Neural-network predictions (not calculations):

Calculations on a Ga-on-Cu antisite (GaCu) in CuGaSe$_2$ (copper gallium diselenide) [I$\bar{4}$2d] with ML-HSE (remark: further charges may be stable) yield a transition level above valence band (+1/0) of 1.14 eV.

With ML-r²SCAN, we obtain for the (3 0 1) face of orthorhombic NaVP2S6 [Fdd2, no. 43] (from the bulk band edges) an ionization energy of 5.94 eV.

Calculations on TlCa$_2$BO$_3$F$_2$(0001) surface [R32] (from the bulk band edges) with ML-r²SCAN yield an ionization energy of 5.69 eV.

Calculations on ZnLa$_4$Ba$_3$O$_{10}$ [Pmc2$_1$] with ML-r²SCAN yield a predicted band gap of 3.42 eV.